amorphous Pb86Bi14 oxide was studied in ML-r2SCAN+rVV10 (remark: a learned potential made the glass), where its Young's modulus (Y) equals 30.1 GPa.
amorphous ScAsSe (atomic ratio Sc:As:Se = 3:48:49) was studied in ML-r2SCAN+rVV10 (remark: a learned potential made the glass), where its Young's modulus (Y) equals 17.2 GPa.
amorphous GeSbS (atomic ratio Ge:Sb:S = 45:35:20) was studied in ML-r2SCAN+rVV10 (remark: a learned potential made the glass), where its Young's modulus (Y) equals 44.5 GPa.
amorphous Zr–La–Hf–O–N (16.5 at.% Zr, 12.4 at.% La, 12.4 at.% Hf, 23.5 at.% O and 35.2 at.% N) was studied in ML-r2SCAN+rVV10 (remark: a learned potential made the glass), where its Young's modulus (Y) equals 118 GPa.
Within ML-r2SCAN+rVV10, amorphous Ge22.4Y13.1O64.5 (remark: a learned potential made the glass) is found to have a Young's modulus (Y) of 86 GPa.
amorphous Mo80C20 was studied in ML-r2SCAN (remark: a learned potential made the glass; the modulus is about 15% above a fully relaxed glass's), where its Young's modulus (Y) equals 203 GPa.
Within ML-r2SCAN+rVV10, amorphous NiSiB (atomic ratio Ni:Si:B = 33:59:8, 2.603 g/cm3) (remark: a learned potential made the glass) is found to have a Young's modulus (Y) of 152 GPa.
amorphous Sb25Hf11Te44Se20 was studied in ML-r2SCAN+rVV10 (remark: a learned potential made the glass), where its Young's modulus (Y) equals 23.2 GPa.
Within ML-r2SCAN+rVV10, amorphous Si–Al–O–N (32.3 at.% Si, 8.6 at.% Al, 22.5 at.% O and 36.7 at.% N) (remark: a learned potential made the glass) is found to have a Young's modulus (Y) of 193 GPa.
amorphous Si52B23Al15La10 oxynitride with 55% N was studied in ML-r2SCAN+rVV10 (remark: a learned potential made the glass), where its Young's modulus (Y) equals 133 GPa.
amorphous Sn65Si20In8Ge7 oxide was studied in ML-r2SCAN+rVV10 (remark: a learned potential made the glass), where its Young's modulus (Y) equals 103 GPa.
Within ML-r2SCAN+rVV10, amorphous Hf60Sr25Zr15 oxide (remark: a learned potential made the glass) is found to have a Young's modulus (Y) of 112 GPa.
Within ML-r2SCAN+rVV10, amorphous Bi16.9Al13Hf8.4O61.7 (remark: a learned potential made the glass) is found to have a Young's modulus (Y) of 83 GPa.
amorphous Si37Ni34Hf17Ta12 oxide was studied in ML-r2SCAN+rVV10 (remark: a learned potential made the glass), where its Young's modulus (Y) equals 89 GPa.
amorphous P52Se48 oxynitride with 32% N was studied in ML-r2SCAN+rVV10 (remark: a learned potential made the glass), where its Young's modulus (Y) equals 59 GPa.
amorphous SiAs (atomic ratio Si:As = 32:68) was studied in ML-r2SCAN+rVV10 (remark: a learned potential made the glass), where its Young's modulus (Y) equals 43.4 GPa.